Estimated by a model fitted to DFT

Q: What does ML-estimated HSE06 give for Mo on Zn's site next to interstitial N in zinc-blende ZnS (remark: shallow levels aren't counted)?
A: The thermodynamic +1/0 level above the valence band is 1.61 eV.

Q: What does ML-HSE06 give for Cl in place of one C atom next to F substituting for C in 4H-SiC (remark: shallow levels aren't counted)?
A: The transition level above valence band (+4/+3) is 1.18 eV.

Task: estimate the surrogate HSE06 result for a complex of Nb on the Al sublattice and O substituting for N at nearest-neighbour separation in 2H-AlN.
Answer: neutral-state association energy 1.32 eV

Task: estimate the ML-HSE06 result for a nearest-neighbor pair of substitutional S on the As sublattice and substitutional Br on the As sublattice in zinc-blende GaAs.
Answer: binding energy (positive if they attract) (Br_As(+2) + S_As(+1) → Br_As–S_As(+3)) -0.48 eV

Task: estimate the ML-predicted hybrid DFT (HSE06) result for the vanadium interstitial next to the vanadium interstitial in polar orthorhombic hafnium oxide (space group Pca2_1, #29) (remark: shallow levels aren't counted).
Answer: transition level above valence band (0/-1) 4.77 eV

Q: What does ML-HSE06 give for a complex of Zr substituting for Si and interstitial Hf in hafnon, HfSiO4?
A: The binding energy evaluated at the valence band's top is 0.43 eV.

Task: estimate the ML-predicted r2SCAN result for Ta migration by the interstitial mechanism in WSe2 (space group P63/mmc) (bulk 2H, charge -1).
Answer: migration barrier 1.81 eV

Q: What does surrogate HSE06 give for N migration by the interstitial mechanism in CaF2 (space group Fm-3m) (fluorite-type, charge +3)?
A: The migration enthalpy is 1 eV.